ML-r²SCAN predicts that Tl2Gd4O9 in P3c1, #158 has a cohesive energy of 5.80 eV/atom.
ML-r²SCAN+rVV10 predicts that Nb9AlInSb4C6 in Cmcm, #63 has a cohesive energy of 6.47 eV/atom.
ML-r²SCAN predicts that YTlNi2SnSb in P1, #1 has a cohesive energy of 3.98 eV/atom.
ML-r²SCAN+rVV10 gives Na6Li2MgOs3F25 in P1 a cohesive energy of 4.22 eV/atom.
ML-r²SCAN predicts that ScO(NO3) in Pmmn, #59 has a cohesive energy of 5.04 eV/atom.
ML-r²SCAN predicts that Sc4PtNi2Fe in R-3m, #166 has a cohesive energy of 5.05 eV/atom.
ML-r²SCAN gives CaEr2Si4Ge4 in R3, #146 a cohesive energy of 4.47 eV/atom.
ML-r²SCAN gives V8CuPt2Au4 in I-4m2, #119 a cohesive energy of 4.66 eV/atom.
ML-r²SCAN gives BaMnLa6Sc4Mg4Ge8H6 in P4mm a cohesive energy of 3.96 eV/atom.
ML-r²SCAN predicts that La3Cr5Si9C in P6/mmm, #191 has a cohesive energy of 4.84 eV/atom.
ML-r²SCAN predicts that CuInUS3 in Cmcm, #63 has a cohesive energy of 4.53 eV/atom.
ML-r²SCAN predicts that Ni6MgY in Fm-3m, #225 has a cohesive energy of 4.37 eV/atom.
ML-r²SCAN predicts that La2SnP2S2 in Imma, #74 has a cohesive energy of 4.87 eV/atom.
ML-r²SCAN predicts that LiCu2F5 in Cmcm, #63 has a cohesive energy of 3.81 eV/atom.
ML-r²SCAN+rVV10 predicts that CsY7Al4Si4As2Te2 in P63/mcm has a cohesive energy of 4.91 eV/atom.
ML-r²SCAN predicts that Sr2Ti8MnZnN8 in P3m1, #156 has a cohesive energy of 5.66 eV/atom.
ML-r²SCAN predicts that Nb7P2 in Pmn21 has a cohesive energy of 6.35 eV/atom.
ML-r²SCAN gives Ni2ZnV2 in P4/mbm, #127 a cohesive energy of 4.19 eV/atom.
ML-r²SCAN gives TiSSb in P4/nmm, #129 a cohesive energy of 4.29 eV/atom.
ML-r²SCAN gives BiSb2H3Cl6 in I422, #97 a cohesive energy of 2.57 eV/atom.
ML-r²SCAN gives Sr6OAs2F3 in C2/m, #12 a cohesive energy of 4.32 eV/atom.
ML-r²SCAN gives ScMg3AlN4 in P-4, #81 a cohesive energy of 4.82 eV/atom.
ML-r²SCAN predicts that Fe20Zn2GaB6 in Fm-3m, #225 has a cohesive energy of 4.77 eV/atom.
ML-r²SCAN gives LaY10In3NiRh in F-43m, #216 a cohesive energy of 4.36 eV/atom.
ML-r²SCAN predicts that Sc3Pd in Immm, #71 has a cohesive energy of 4.50 eV/atom.
ML-r²SCAN+rVV10 gives C4H12Cu2F4N2O4 in C2/c, #15 a cohesive energy of 4.11 eV/atom.
ML-r²SCAN predicts that Sc2NbC2Se in P-3m1, #164 has a cohesive energy of 6.49 eV/atom.
ML-r²SCAN+rVV10 predicts that Be6BPO4N4 in P-42m, #111 has a cohesive energy of 6.09 eV/atom.
ML-r²SCAN gives CsRb2YF6 in P21/m a cohesive energy of 4.70 eV/atom.
ML-r²SCAN+rVV10 gives La6PtAs2Se3 in C2/m, #12 a cohesive energy of 5.79 eV/atom.
ML-r²SCAN predicts that GaSbO4 in Pnc2 has a cohesive energy of 4.60 eV/atom.
ML-r²SCAN gives Sc5OsZn4 in R-3m, #166 a cohesive energy of 3.85 eV/atom.